Rough figures, taken from calculations and perturbed at random.

If approximate HSE06 is used for Ag_i migration in SnO2 (P42/mnm, rutile, charge state +2, unpaired electrons: 1), the resulting migration barrier (along [0 0 1]) is 0.37 eV.
[approximate r²SCAN] The migration barrier (along [1 0 1]) for Ta migration by the interstitial mechanism in HfO2 (P21/c, monoclinic, charge +2, unpaired electrons: 1) is 2.76 eV.
Turning to Ga migration by the interstitial mechanism in Si (Fd-3m, diamond-cubic, charge +1), the approximate r²SCAN migration barrier (in all three dimensions) amounts to 1.35 eV.
Within approximate HSE06, the migration barrier (along [0 0 1]) for Hf_i migration in GeO2 (P3121, α-quartz, charge state +2) (remark: The program warned of excitonic_instability at the lowest form or on the highest hop, so an electronic state may not be the lowest; At the highest saddle the closed shell isn't the lowest electronic state) comes to 2.66 eV.
For In_i migration in Ga2O3 (C2/m, β-phase, charge state +3) (remark: In r2SCAN a form with the displaced host atom further from the guest, or the host further rearranged, lies up to 0.2 eV below the lowest compact form), we find the approximate r²SCAN migration barrier (along [0 1 0]) to be about 0.96 eV.
If you need the migration barrier (along [0 1 0]) for Mo migration by the interstitial mechanism in Ga2O3 (C2/m, β-phase, charge +2, unpaired electrons: 2) (remark: In r2SCAN a form with the displaced host atom further from the guest, or the host further rearranged, lies up to 0.3 eV below the lowest compact form), approximate HSE06 gives 1.60 eV.
Within the approximate HSE06 approximation, the migration barrier (in all three dimensions) for Ta_i migration in BN (F-43m, zinc-blende, charge state +2, unpaired electrons: 1) takes the value about 2.29 eV.
Based on approximate r²SCAN, the migration barrier (in all three dimensions) for vacancy-assisted diffusion of substitutional Mg on Ni sites in NiSi2 (Fm-3m, fluorite-type) (remark: In r2SCAN the search met a form with two or more host atoms on other elements' sites, 2.6 eV under the path's top; The r2SCAN search in 96 sites also met a path whose top is at only about 3.5 eV) is estimated at 3.88 eV.
Going by approximate r²SCAN, the migration barrier (in all three dimensions) for As_i migration in AlN (P63mc, wurtzite, charge state -1) should be 1.9 eV.
Note that the approximate r²SCAN migration barrier (along [0 0 1]) for Cu_i migration in TiO2 (P42/mnm, rutile, charge state +2, unpaired electrons: 1) is about 0.51 eV.
Based on approximate HSE06, the migration barrier (in all three dimensions) for vacancy-assisted diffusion of substitutional Ga on Ge sites in Ge (Fd-3m, diamond-cubic, charge state -2, unpaired electrons: 1) (remark: The final single points moved r2SCAN's barrier by -0.14 eV, so it depends on the k-points, or on which electronic state a run finds; At the lowest form or the saddle a carrier is only weakly bound, and spreads over much of the supercell; The program warned of excitonic_instability at the lowest form or on the highest hop, so an electronic state may not be the lowest) is estimated at 0.08 eV.
Approximate HSE06 predicts the migration barrier (in all three dimensions) for Ta_i migration in GaP (F-43m, zinc-blende, charge state 0, unpaired electrons: 1) (remark: The search reached its limit of time before it had tried every likely hop, so a lower path is likelier than usual; If the spin changes on the way, to 3 unpaired electrons, the barrier in r2SCAN could be as low as 1.66 eV; If the spin changes on the way, to 3 unpaired electrons, the barrier in HSE06 could be as low as 1.70 eV) to be 1.46 eV.
